Estimates, from a fitted model

For each compound: ML-estimated thermal conductivity [W m⁻¹ K⁻¹]; ML-estimated Debye temperature Θ_D [kelvin]
InFe$_4$Sb$_{12}$ | 1.69, 292
Mg3Sb1.52Bi0.48 | 1.29, 210
Ho2SnO5 | 3.88, 399
Cs2CeCl4O2 | 0.92, 142
LiInS2O8 | 2.58, 375
Ba0.3Sr0.7F2 | 3.36, 337
FeY$_3$O$_6$ | 5.2, 499
Mg0.83Li0.17 | 121, 410
rhodium mononitride | 51, 457
Nb$_{0.08}$Ti$_{0.92}$S$_2$ | 4.46, 328
YbNaTe$_2$ | 1.26, 167
CuZnAl$_4$Se$_8$ | 2.19, 271
Fe$_2$Y$_3$Yb$_2$B$_5$O$_{18}$ | 4.91, 543
S9In5HgAg | 1.42, 216
Er2Gd2Lu2Ge6O21 | 2.88, 402
TmPTe | 1.90, 257
La$_2$LiO$_6$V | 2.55, 404
AgKTe (space group Pnma) | 0.81, 171
Cs2Cu6Te3S10 | 0.78, 214
SnNb$_4$Te$_4$ | 1.27, 209
SmLiCl$_4$ | 1.09, 238
Rb3VSe4 | 0.73, 141
Ni$_3$Sb$_4$As$_3$ | 29.1, 281
cobaltic oxide | 17.2, 619